Surrogate-model predictions

Compound; Space group; System; Method; Remark; Result
β-Ga2O3; -; K interstitial next to one Sn atom in place of a host Ga atom; ML-estimated HSE06; -; binding energy (positive if they attract) (Fermi level at the conduction band's bottom) -0.38 eV
4H-SiC; -; substitutional sulfur on the carbon sublattice paired with a lithium atom at an interstitial site; ML-predicted HSE06; -; defect-pair binding energy for S_C(0) + Li_i(+1) → S_C–Li_i(+1) 1.13 eV
fluorite CeO2; -; aluminum replacing a cerium atom paired with copper in place of one cerium atom; ML-predicted HSE06; -; binding energy associated with Al_Ce(0) + Cu_Ce(0) → Al_Ce–Cu_Ce(0) 1.27 eV
hafnon, HfSiO4; -; Mn replacing a Hf atom next to substitutional Y on the Si sublattice; surrogate HSE06; -; binding energy for Mn_Hf(+1) + Y_Si(-1) → Mn_Hf–Y_Si(0) 1.1 eV
anatase TiO2; -; Zr in interstitial configuration [+2]; estimated HSE06; -; migration barrier 1.46 eV
α-Al2O3; -; single Cl atom replacing O paired with one Ni atom in an interstitial position at nearest-neighbour distance; ML-HSE06; -; binding energy evaluated at the conduction band's bottom 0.95 eV
monoclinic HfO2; -; sodium at a hafnium site paired with a Mn_i interstitial; estimated HSE06; shallow levels aren't counted; (+1/0) level measured from the valence band maximum 2.02 eV
wurtzite AlN; -; 1NN complex of Fe occupying one Al site with N substituting for Al; ML-predicted HSE06; shallow levels aren't counted; +2/+1 level, VBM-referenced 1.01 eV
wurtzite ZnO; -; Al on Zn's site next to Ge on Zn's site; ML-HSE06; -; binding energy at E_F = the conduction band's bottom -0.02 eV
α-quartz SiO2; -; complex of the K_i defect and one K atom in an interstitial position at nearest-neighbour separation; estimated HSE06; -; binding energy (positive if they attract) (K_i(+1) + K_i(+1) → K_i–K_i(+2)) -0.95 eV
wurtzite GaN; -; Li on Ga's site next to interstitial Ga; ML-predicted HSE06; -; binding energy (positive if they attract) (Fermi level at the conduction band's bottom) 3.19 eV
rhombohedral LaAlO3; R-3c; single P atom replacing La and interstitial Ni side by side; estimated HSE06; shallow levels aren't counted; transition level above valence band (+4/+3) 2.03 eV
β-Si3N4; -; Ga on Si's site next to Ti on Si's site; surrogate HSE06; -; neutral complex dissociation energy 0.04 eV
c-Si; -; nearest-neighbour configuration of a single Li interstitial and one Pd atom in place of a host Si atom; ML-predicted HSE06; -; binding energy of the -1 complex 0.9 eV
ZnSe; F-43m; interstitial Ru atom [+1], zinc-blende; ML-estimated r2SCAN; -; migration barrier 0.49 eV
2H-WSe2; P63/mmc; first-neighbour pair formed by Al substituting for W and Sr substituting for W; estimated HSE06; -; energy released by the reaction Al_W(0) + Sr_W(+1) → Al_W–Sr_W(+1) 1.51 eV
bixbyite In2O3; -; substitutional Be on the In site in the first coordination shell of substitutional Cl on the O site; estimated HSE06; shallow levels aren't counted; energy of the +2/+1 transition above the valence band top 0.51 eV
crystalline InGaZnO4, with Ga and Zn ordered in rows; -; single Fe interstitial with the Mg_Ga substitutional defect as its nearest neighbour; ML-estimated HSE06; shallow levels aren't counted; transition level for +3/+2 relative to the VBM 0.29 eV
diamond-cubic Ge; Fd-3m; Br_Ge-Co_i pair; estimated HSE06; shallow levels aren't counted; transition level above valence band (+2/+1) 0.32 eV
2H-MoS2; P63/mmc; complex of germanium on the molybdenum site and tellurium replacing a sulfur atom; estimated HSE06; shallow levels aren't counted; ε(0/-1) − E_V 0.31 eV
α-SnO; P4/nmm; Re in place of one Sn atom paired with a H_i interstitial; ML-estimated HSE06; shallow levels aren't counted; CBM-referenced depth of ε(+3/+2) 0.6 eV
monoclinic ZrO2; P21/c; complex of calcium replacing a zirconium atom and a beryllium atom at an interstitial site; ML-estimated HSE06; -; complex binding energy for total charge -2 0.32 eV
cubic diamond (C); -; single N atom replacing C and Cu at an interstitial site side by side; ML-HSE06; -; binding energy in the neutral charge state 3.09 eV
HfZrO4; Pc; Ta on Hf's site next to Ti on Hf's site, an ordered alloy; ML-predicted HSE06; -; binding energy (Fermi level at mid-gap) 0.14 eV
hexagonal La2O3; -; Hf on the La sublattice in the first coordination shell of the Hf-on-La substitution; ML-HSE06; -; binding energy (positive if they attract) (Hf_La(+1) + Hf_La(+1) → Hf_La–Hf_La(+2)) 0.28 eV
Si2N2O; Cmc21; Cu_i-F_i pair; surrogate HSE06; shallow levels aren't counted; ε(0/-2) − E_V 5.08 eV
wurtzite BeO; -; Cd_Be-Y_Be complex; surrogate HSE06; -; fixed-charge binding energy for Cd_Be(-2) + Y_Be(-1) → Cd_Be–Y_Be(-3) 0.69 eV
In0.5Ga0.5As, with In and Ga in alternate (001) planes (the real alloy is mostly random); -; Si on the Ga site beside Na in place of one Ga atom; ML-estimated HSE06; shallow levels aren't counted; position of the 0/-1 level above the VBM 0.02 eV
h-BN; P63/mmc; O at a site normally held by N and Hf substituting for B side by side; surrogate HSE06; -; binding energy associated with Hf_B(+1) + O_N(+1) → Hf_B–O_N(+2) -0.26 eV
zinc-blende ZnTe; -; Hf_Zn-Nb_Zn complex; estimated HSE06; -; binding energy of the +2 complex 0.19 eV
bixbyite Y2O3; -; P_O substitutional defect and the Be interstitial on neighbouring sites; surrogate HSE06; -; binding energy of the pair in charge state +7 -1.85 eV
quartz-type GeO2; -; complex of a Li atom occupying a Ge site and an extra, interstitial H atom; ML-predicted HSE06; shallow levels aren't counted; 0/-1 charge-state transition energy above the VBM 2.44 eV